ML-r2SCAN+rVV10 with HSE06 band edges predicts that monolayer Bi2Te3 on W(100) (remark: this method failed a lab check) has an n-SBH of -0.6 eV.

ML-r2SCAN+rVV10 with HSE06 band edges gives the vanadium disulfide–single-layer gallium(II) sulfide interface (remark: this method failed a lab check) an n-SBH of 2.0 eV.

ML-r2SCAN+rVV10 with HSE06 band edges gives the titanium ditelluride–single-layer WSSe (S side down) interface (remark: this method failed a lab check) an n-SBH of 1.0 eV.

ML-r2SCAN+rVV10 with HSE06 band edges predicts that the thallium(10-10)–single-layer zirconium diselenide interface (remark: this method failed a lab check) has an n-SBH of 0.2 eV.

ML-r2SCAN+rVV10 with HSE06 band edges gives the titanium(10-11)–single-layer molybdenum diselenide interface (remark: this method failed a lab check) an n-SBH of 0.9 eV.

ML-r2SCAN+rVV10 with HSE06 band edges predicts that monolayer MoS2 on NbSe2 (remark: this method failed a lab check) has an n-SBH of 1.4 eV.

ML-r2SCAN+rVV10 with HSE06 band edges gives the titanium(0001)–single-layer lead iodide interface (remark: this method failed a lab check) an n-SBH of 1.2 eV.

ML-r2SCAN+rVV10 with HSE06 band edges predicts that the copper(111)–single-layer tin monoxide interface (remark: this method failed a lab check) has an n-SBH of 1.5 eV.

ML-r2SCAN+rVV10 with HSE06 band edges predicts that the titanium nitride (100)–single-layer zirconium trisulfide interface (remark: this method failed a lab check) has an n-SBH of 0.2 eV.

ML-r2SCAN+rVV10 with HSE06 band edges predicts that the Cu<sub>3</sub>Au(111)–single-layer MoSSe (Se side down) interface (remark: this method failed a lab check) has an n-SBH of 0.8 eV.

ML-r2SCAN+rVV10 with HSE06 band edges predicts that the nickel disilicide (110)–single-layer tin monosulfide interface (remark: this method failed a lab check) has an n-SBH of 1.1 eV.

ML-r2SCAN+rVV10 with HSE06 band edges gives the rhodium(100)–single-layer gallium(II) sulfide interface (remark: this method failed a lab check) an n-SBH of 1.0 eV.

ML-r2SCAN+rVV10 with HSE06 band edges predicts that the Td-WTe<sub>2</sub>–single-layer gallium(II) sulfide interface (remark: this method failed a lab check) has an n-SBH of 1.1 eV.

ML-r2SCAN+rVV10 with HSE06 band edges predicts that the copper(110)–single-layer zirconium nitride chloride interface (remark: this method failed a lab check) has an n-SBH of 0.1 eV.

ML-r2SCAN+rVV10 with HSE06 band edges gives the rhodium ditelluride–single-layer MoSSe (Se side down) interface (remark: this method failed a lab check) an n-SBH of 1.2 eV.

ML-r2SCAN+rVV10 with HSE06 band edges gives the vanadium ditelluride–single-layer tungsten disulfide interface (remark: this method failed a lab check) an n-SBH of 1.1 eV.

ML-r2SCAN+rVV10 with HSE06 band edges gives the rhenium(0001)–single-layer titanium trisulfide interface (remark: this method failed a lab check) an n-SBH of 0.0 eV.

ML-r2SCAN+rVV10 with HSE06 band edges predicts that the niobium nitride (100)–single-layer tungsten disulfide interface (remark: this method failed a lab check) has an n-SBH of 0.2 eV.

ML-r2SCAN+rVV10 with HSE06 band edges gives monolayer MoTe2 on PtTe (remark: this method failed a lab check) an n-SBH of 1.0 eV.

ML-r2SCAN+rVV10 with HSE06 band edges gives the thallium(0001)–single-layer palladium disulfide interface (remark: this method failed a lab check) an n-SBH of 0.4 eV.

ML-r2SCAN+rVV10 with HSE06 band edges predicts that the lead(110)–single-layer bismuth oxybromide interface (remark: this method failed a lab check) has an n-SBH of -0.5 eV.

ML-r2SCAN+rVV10 with HSE06 band edges predicts that monolayer GaSe on TiN(100) (remark: this method failed a lab check) has an n-SBH of 0.3 eV.

ML-r2SCAN+rVV10 with HSE06 band edges gives monolayer h-BN on Tl(0001) (remark: this method failed a lab check) an n-SBH of 2.2 eV.

ML-r2SCAN+rVV10 with HSE06 band edges gives the HfSiS–single-layer gallium telluride interface (remark: this method failed a lab check) an n-SBH of 1.1 eV.

ML-r2SCAN+rVV10 with HSE06 band edges predicts that the rhodium ditelluride–single-layer zirconium diselenide interface (remark: this method failed a lab check) has an n-SBH of 0.3 eV.

ML-r2SCAN+rVV10 with HSE06 band edges predicts that the bismuth(0001)–single-layer zirconium disulfide interface (remark: this method failed a lab check) has an n-SBH of 0.3 eV.

ML-r2SCAN+rVV10 with HSE06 band edges gives the 1T-TaSe<sub>2</sub>–single-layer titanium trisulfide interface (remark: this method failed a lab check) an n-SBH of 0.5 eV.

ML-r2SCAN+rVV10 with HSE06 band edges predicts that monolayer GaTe on Pb(111) (remark: this method failed a lab check) has an n-SBH of 0.4 eV.

ML-r2SCAN+rVV10 with HSE06 band edges predicts that the yttrium(10-10)–single-layer gallium selenide interface (remark: this method failed a lab check) has an n-SBH of 1.7 eV.

ML-r2SCAN+rVV10 with HSE06 band edges predicts that the iron(100)–single-layer gallium telluride interface (remark: this method failed a lab check) has an n-SBH of 0.7 eV.

ML-r2SCAN+rVV10 with HSE06 band edges predicts that monolayer α-In2Se3 (octahedral In down) on Sb(0001) (remark: this method failed a lab check) has an n-SBH of -0.4 eV.

ML-r2SCAN+rVV10 with HSE06 band edges gives the osmium(10-10)–single-layer gallium telluride interface (remark: this method failed a lab check) an n-SBH of 0.9 eV.